Surrogate-model predictions

At the ML-predicted HSE06 level, Cl on C's site next to interstitial Cu in 3C-SiC (F-43m) (remark: shallow levels aren't counted) shows a ε(+4/+2) referenced to the valence band edge of 0.51 eV.
At the surrogate HSE06 level, the first-neighbour pair formed by an extra Li atom between lattice sites and one H atom in an interstitial position in m-HfO2 (remark: shallow levels aren't counted) shows a transition level for 0/-2 relative to the VBM of 5.69 eV.
According to estimated HSE06, a nearest-neighbor pair of interstitial H and a B_C substitution in diamond (remark: shallow levels aren't counted) has a transition level for -1/-2 relative to the VBM of 5.05 eV.
At the surrogate HSE06 level, a complex of N in place of one O atom and Sc replacing an Al atom in θ-Al2O3 (C2/m) (remark: shallow levels aren't counted) shows a 0/-1 level relative to the VBM of 2.63 eV.
According to ML-HSE06, phosphorus on the gallium site next to tungsten substituting for gallium in β-Ga2O3 (C2/m) (remark: shallow levels aren't counted) has an energy of the +5/+4 transition above the valence band top of 1.24 eV.
At the ML-estimated HSE06 level, Ga at a site normally held by O paired with an extra K atom between lattice sites at nearest-neighbour distance in monoclinic ZrO2 (remark: shallow levels aren't counted) shows a transition level above valence band (+2/+1) of 2.75 eV.
At the ML-HSE06 level, the F interstitial directly beside As at a site normally held by N in wurtzite GaN (remark: shallow levels aren't counted) shows a transition level above valence band (+1/-1) of 1.25 eV.
According to ML-estimated HSE06, the Sc_Si-Ni_i pair in HfSiO4 (I41/amd) (remark: shallow levels aren't counted) has a thermodynamic +1/0 level above the valence band of 3.02 eV.